Surrogate-model predictions

- orthorhombic SrZrO3(101) deposited on tetragonal Ba2ZnN2(001): ML-predicted r²SCAN+rVV10 work of separation (WoS) 2.8 J m-2
- Pm-3m LaPb3(100) on I41/a SrMoO4(001): ML-predicted r²SCAN+rVV10 (remark: this method failed a lab check: work of separation) work of separation (WoS) 0.74 J m-2
- cubic ThO2(111) deposited on cubic ZnSe(111)A: ML-predicted r²SCAN+rVV10 work of separation (WoS) 0.88 J m-2
- trigonal Ti3O(10-10) deposited on orthorhombic TiSi(210): ML-predicted r²SCAN+rVV10 work of separation (WoS) 3.22 J m-2
- CsCl-type VTc(110) deposited on B2 SmRh(110): ML-predicted r²SCAN+rVV10 work of separation (WoS) 3.63 J m-2
- cubic NiAl(110) deposited on tetragonal Ga2AsP(100) [zincblende (110)]: ML-predicted r²SCAN+rVV10 (remark: this method failed a lab check: work of separation) work of separation (WoS) 1.52 J m-2
- monoclinic Ni3Sn4(001) deposited on rhombohedral Bi4Se3(0001): ML-predicted r²SCAN+rVV10 work of separation (WoS) 0.85 J m-2
- cubic PbTiO3(110) deposited on orthorhombic CaSnO3(010): ML-predicted r²SCAN+rVV10 work of separation (WoS) 1.69 J m-2
- tetragonal TiSb2(101) deposited on antifluorite K2S(110): ML-predicted r²SCAN+rVV10 (remark: this method failed a lab check: work of separation) work of separation (WoS) 0.76 J m-2
- cubic VFeSb(110) deposited on TiO2(110) [P42/mnm]: ML-predicted r²SCAN+rVV10 work of separation (WoS) 1.11 J m-2
- Pd(111)/ThO2(111) interface: ML-predicted r²SCAN+rVV10 (remark: this method failed a lab check: a work of adhesion's change between two substrates) interfacial cleavage energy 1.31 J m-2
- tetragonal MgAs4(101) deposited on orthorhombic InGaN2(010) [wurtzite (10-10)]: ML-predicted r²SCAN+rVV10 work of separation (WoS) 1.52 J m-2
- orthorhombic Pt3Ge2(101) deposited on orthorhombic Ag2BaSnSe4(001): ML-predicted r²SCAN+rVV10 (remark: this method failed a lab check: work of separation) work of separation (WoS) 0.84 J m-2
- orthorhombic YGe(001) deposited on orthorhombic Pd2B(010): ML-predicted r²SCAN+rVV10 work of separation (WoS) 2.5 J m-2
- tetragonal Mn2Au(103) deposited on rhombohedral Bi3Se4(0001): ML-predicted r²SCAN+rVV10 work of separation (WoS) 1.51 J m-2
- orthorhombic Cu2ZnSiS4(010) deposited on monoclinic V2O5(001): ML-predicted r²SCAN+rVV10 work of separation (WoS) 0.54 J m-2
- tetragonal SrHCl(001) deposited on tetragonal ThOS(001): ML-predicted r²SCAN+rVV10 work of separation (WoS) 0.81 J m-2
- cubic ZrRh3(111) deposited on hexagonal SrAg5(0001): ML-predicted r²SCAN+rVV10 work of separation (WoS) 2.93 J m-2
- ζ-Fe2N-type W2C(101) deposited on cubic YPt3(110): ML-predicted r²SCAN+rVV10 work of separation (WoS) 4.68 J m-2
- P-6m2 InSe(0001) on Immm Sr2PdO3(001): ML-predicted r²SCAN+rVV10 work of separation (WoS) 0.44 J m-2
- orthorhombic Cu3Sn(001) deposited on cubic Ca(100): ML-predicted r²SCAN+rVV10 work of separation (WoS) 1.74 J m-2
- P63/mmc AuSn(10-10) on P63/mmc Mg(0001): ML-predicted r²SCAN+rVV10 work of separation (WoS) 1.4 J m-2
- Fm-3m Au(110) on Fm-3m Yb(100): ML-predicted r²SCAN+rVV10 work of separation (WoS) 3.18 J m-2
- tetragonal TiAl(001) deposited on B2 TmTl(111): ML-predicted r²SCAN+rVV10 work of separation (WoS) 2.83 J m-2
- P6/mmm YSi2(11-20) on R-3m KDyS2(0001): ML-predicted r²SCAN+rVV10 (remark: this method failed a lab check: work of separation) work of separation (WoS) 0.36 J m-2
- orthorhombic TiSi(110) deposited on face-centered cubic Pb(100): ML-predicted r²SCAN+rVV10 work of separation (WoS) 1.35 J m-2
- Pnma SrHfO3(001) on Cmc21 Sr2Nb2O7(010): ML-predicted r²SCAN+rVV10 work of separation (WoS) 1.11 J m-2
- Ga(010) on Ti-ended Ti2SC(0001) (211 MAX structure): ML-predicted r²SCAN+rVV10 (remark: this method has passed no lab check, and failed one on pairs that react) interfacial cleavage energy 3.45 J m-2
- P213 PdGa(100) on Pm-3m Cu3Au(100): ML-predicted r²SCAN+rVV10 work of separation (WoS) 2.87 J m-2
- cubic KZnF3(100) deposited on orthorhombic InS(100): ML-predicted r²SCAN+rVV10 work of separation (WoS) 0.32 J m-2
- tetragonal MoSi2(101) deposited on hexagonal Cr2AlC(0001): ML-predicted r²SCAN+rVV10 work of separation (WoS) 4.6 J m-2
- face-centered cubic Au(111) deposited on orthorhombic CdP2(010): ML-predicted r²SCAN+rVV10 (remark: this method failed a lab check: work of separation) work of separation (WoS) 0.96 J m-2